a film of Ta3B2(110) on SrAl4O7(110) was studied in ML-r2SCAN+rVV10 (remark: this method failed a lab check), where its separation work equals 2.31 J/m2.
an InGaSb (In content 50%)/GaAsSb (Sb content 93.75%) heterostructure on InAs0.8125Sb0.1875(001) was studied in ML-HSE06 with spin–orbit coupling (remark: this method failed a lab check), where its conduction band offset Ec(GaAs0.0625Sb0.9375) − Ec(In0.5Ga0.5Sb) equals -0.01 eV.
orthorhombic Ta6V3Co3C2 (Imm2, #44) was studied in ML-GGA-PBEsol, where its electrical resistivity at 300 K equals 128 μΩ·cm.
Within an ML model of a dielectric-dependent hybrid with spin–orbit coupling, a KTaO3/Ba0.5Ca0.5Hf0.75Ge0.25O3 heterostructure on PbZr0.25Sn0.75O3(001) (remark: this method failed a lab check) is found to have a valence band offset Ev(KTaO3) − Ev(Ba0.5Ca0.5Hf0.75Ge0.25O3) of 0.37 eV.
Within ML-r²SCAN, orthorhombic Mn3Rh (Pmmm, #47) is found to have a G of 64 GPa.
A F substitutional on S (F_{S}) in monoclinic BS2 (boron disulfide) (P21/c, #14) was studied in ML-r2SCAN+rVV10 with HSE06 band edges (remark: further charges may be stable), where its transition level ε(0/-) measured from the VBM equals 1.62 eV.
Within ML-r²SCAN, tetragonal La9In2Ga (I422, #97) is found to have an ωp of 2.24 eV.
V2AlC(0001)/NaBr(100), coincidence cell 2 was studied in ML-r2SCAN+rVV10 with HSE06 band edges (remark: this method failed a lab check), where its Schottky barrier height for electrons equals 0.63 eV.
Within ML-r²SCAN, orthorhombic HfMn4Pd18Au2O (Cmmm, #65) is found to have an electrical resistivity at 300 K of 18.4 μΩ·cm.
amorphous Al56As34Mg10 oxide was studied in an ML model of a learned potential, where its dens. equals 3.28 g/cm³.
Y2Zn4Sn5Au (Pm) was studied in ML-r²SCAN, where its G equals 25.7 GPa.
Within ML-r2SCAN with HSE06 band edges, an YB2/AlAs(110) Schottky contact (remark: this method failed a lab check) is found to have a Schottky barrier height for electrons of 0.83 eV.
A neutral Ti vacancy (V_{Ti}) in cubic TiNb31N32 (Pm-3m, #221) (Ti-rich) was studied in ML-r²SCAN, where its ΔEf equals 1.96 eV.
Within ML-r2SCAN+rVV10 with HSE06 band edges, 1L-HfS2 on a Co(0001) electrode (remark: this method failed a lab check) is found to have a Schottky barrier height for electrons of 0.30 eV.
Within ML-r²SCAN, orthorhombic Rh11Ni4Ti9 (Cmmm, #65) is found to have an ωp of 2.61 eV.
Within ML-r2SCAN+U and HSE06, MgNiCl4 (I41md) is found to have a low-frequency dielectric constant of 5.75.
Within ML-r2SCAN+rVV10, Ni(111) on a RuSi(110) substrate (remark: this method failed a lab check) is found to have an ideal work of separation (W_sep) of 4.22 J/m2.
Within ML-HSE06, monoclinic CaVO3F (C2/m, #12) is found to have a predicted band-gap energy of 4.80 eV.
Within ML-r2SCAN and r2SCAN+rVV10, K2RbSiSe3 (C2221) is found to have an electronic part of the relative permittivity (εel) of 3.81.
hexagonal GdAu3O6 (10-12) (P63mc, #186) was studied in ML-r²SCAN, where its ionization energy equals 6.07 eV.
Within ML-r²SCAN, amorphous ZrO2 covered by Fe3Ti (remark: a learned potential made the glass) is found to have an unrelaxed work of separation of 3.33 J/m2.
Within ML-HSE06, a Sc substitutional on Ta (Sc_{Ta}) in orthorhombic SrBi2Ta2O9 (strontium bismuth tantalate) (Cmc21, #36) (remark: further charges may be stable) is found to have a transition level ε(+/0) measured from the VBM of 0.75 eV.
Si migration by the interstitial mechanism in La2Y4Co2Si3Ru (P63/mmc) (path: the easiest) was studied in ML-r2SCAN on a learned potential's paths, where its diffusion barrier equals 1.16 eV.
β-Al1.25Ga0.75O3/β-Ga2O3 on β-Al0.5In0.25Ga1.25O3(010) was studied in an ML model of a dielectric-dependent hybrid with spin–orbit coupling (remark: this method failed a lab check), where its conduction band offset Ec(β-Ga2O3) − Ec(β-Al1.25Ga0.75O3) equals -1.27 eV.
Within an ML model of a dielectric-dependent hybrid with spin–orbit coupling, a SrSn0.75Ti0.25O3/Ca0.5Pb0.5Zr0.5Hf0.5O3 heterostructure on KTaO3(001) (remark: this method failed a lab check) is found to have a valence band offset Ev(SrSn0.75Ti0.25O3) − Ev(Ca0.5Pb0.5Zr0.5Hf0.5O3) of -1.49 eV.
Within ML-r2SCAN+rVV10, orthorhombic TiAl2Co2Si3Ru (Cmc21, #36) is found to have a G of 112 GPa.
Within ML-r2SCAN+rVV10, amorphous Y92Cu8 oxide (remark: a learned potential made the glass) is found to have a dens. of 5.17 g/cm³.
trigonal Zr4Al14Zn6Co9Rh3 (P-3m1, #164) was studied in ML-r²SCAN, where its bulk elastic modulus equals 144 GPa.
Within ML-r2SCAN+rVV10 with HSE06 band edges, Ca3BiN(100) grown on OsP2(101) is found to have a valence band offset Ev(Ca3BiN) − Ev(OsP2) of 0.62 eV.
Within ML-HSE06, monoclinic CuWO3F2 (P21/m, #11) is found to have a predicted band-gap energy of 4.37 eV.
Within ML-r2SCAN with HSE06 band edges, a ZrPd3/N-terminated diamond(110) Schottky contact (remark: this method failed a lab check) is found to have a Schottky barrier height for electrons of 2.47 eV.
Within ML-r²SCAN, monoclinic Sr2UNpS6 (1 0 0) (P21/c, #14) is found to have a surface energy of 0.63 J/m2.